Surrogate-model predictions

compound  system  functional  stabilization energy of the pair in K_Hf(+1) + Si_Hf(0) → K_Hf–Si_Hf(+1) [eV]
monoclinic HfO2  nearest-neighbor pair of Si replacing a Hf atom and K replacing a Hf atom  ML-estimated HSE06  1.98